Estimated by a model fitted to DFT

ML-r2SCAN+rVV10 run on cubic ZnS (111)A on an Ag2BaS2 (0001) substrate finished: work of separation = 0.6 J/m²
ML-r2SCAN+rVV10 run on Fm-3m Pd(110) on Pm-3n Mo3Si(100) finished: work of separation = 4.9 J/m²
ML-r2SCAN+rVV10 run on Sn (110) on an Y6WO12 (10-11) substrate (remark: this method failed a lab check: work of separation) finished: work of separation = 1.1 J/m²
ML-r2SCAN+rVV10 run on PrPt2 (100) on a BiOF (001) substrate (remark: this method failed a lab check: work of separation) finished: work of separation = 1.4 J/m²
ML-r2SCAN+rVV10 run on I222 Ag2BaSnSe4(010) on P-421m BaSe3(100) finished: work of separation = 0.5 J/m²
ML-r2SCAN+rVV10 run on Mo2C (111) on an InNbO4 (11-1) substrate (remark: this method failed a lab check: work of separation) finished: work of separation = 2.4 J/m²
ML-r2SCAN+rVV10 run on Fd-3m PrPt2(100) on R-3m Ba2NF(10-14) (remark: this method failed a lab check: work of separation) finished: work of separation = 1.8 J/m²
ML-r2SCAN+rVV10 run on Bi3Se4 (0001) on an AuZn (111) substrate finished: work of separation = 0.8 J/m²
ML-r2SCAN+rVV10 run on Ba2Nb5O9 (001) on a NiAl (111) substrate finished: work of separation = 1.7 J/m²
ML-r2SCAN+rVV10 run on Ga (111) on a CuAu (001) substrate finished: work of separation = 2.7 J/m²
ML-r2SCAN+rVV10 run on t-HfO2 (101) on a RbErS2 (0001) substrate finished: work of separation = 0.3 J/m²
ML-r2SCAN+rVV10 run on ZrN (100) on a KCl (110) substrate (remark: this method failed a lab check: work of separation) finished: work of separation = 0.5 J/m²